Surrogate-model predictions

Compound; Theory; Remark; Work of separation [J/m²]
cubic YB12(111) on top of rhombohedral MgAl2Se4(0001); ML-estimated r2SCAN+rVV10; this method failed a lab check: work of separation; 0.3
tetragonal FePt(100) on top of fcc Rh(100); ML-estimated r2SCAN+rVV10; -; 5.1
B2 YAg(111) on top of loellingite FeAs2(001); ML-estimated r2SCAN+rVV10; this method failed a lab check: work of separation; 3
P-62m Pd2Si(11-21) on Fm-3m Th(100); ML-estimated r2SCAN+rVV10; -; 3
Heusler Co2MnGe(110) on top of cubic GaP(110); ML-estimated r2SCAN+rVV10; this method failed a lab check: work of separation; 2.2
hexagonal AuSn(0001) on top of tetragonal MoO2(100); ML-estimated r2SCAN+rVV10; -; 0.7
bcc Cs(100) on top of orthorhombic Fe3C(110); ML-estimated r2SCAN+rVV10; -; 0.6
tetragonal CdSnAs2(110) on top of rhombohedral Bi2Se3(0001); ML-estimated r2SCAN+rVV10; -; 0.2
hexagonal Na3As(10-10) on top of ε-GaSe(0001); ML-estimated r2SCAN+rVV10; -; 0.3
zinc-blende ZnTe(100) on top of rhombohedral KSmS2(10-14); ML-estimated r2SCAN+rVV10; -; 0.6
TiO2(110) [P4_2/mnm] on top of pyrite-type RuTe2(110); ML-estimated r2SCAN+rVV10; -; 0.7
tetragonal NbP(001) on top of tetragonal Si3Ge(210) [diamond structure (310)]; ML-estimated r2SCAN+rVV10; this method failed a lab check: work of separation; 3.4